Estimates, from a fitted model

For each compound: ML-estimated melting point [K]; ML-estimated Youngs modulus [GPa]; ML-estimated thermal conductivity [W/(m K)]
Ca<sub>0.6</sub>Sr<sub>0.4</sub>F<sub>2</sub> (space group Fm-3m): 1570, 94, 4.27
K<sub>3</sub>ScF<sub>6</sub> (space group P2<sub>1</sub>/c): 1221, 44.4, 2.04
Ba3Na3Ga3Ag4S11: 1226, 50, 0.67
KAlTe<sub>2</sub>: 1122, 30.1, 1.21
Fe<sub>5</sub>Sb<sub>3</sub>: 1249, 102, 5.3
Sr3Te2Cl2 (space group I213): 1424, 48.2, 1.33
CaAl<sub>2</sub>OsO<sub>6</sub>: 1796, 216, 4.93
CuGeF<sub>6</sub>: 798, 57, 3.21
Tl<sub>2</sub>Sn(InS<sub>3</sub>)<sub>2</sub>: 945, 38.5, 0.74
Ba<sub>2</sub>SiPdS<sub>5</sub>: 1528, 45.1, 1.14
ScSe<sub>4</sub>Sb: 1126, 43.7, 1.51
NdK2Cl5: 903, 27.9, 0.92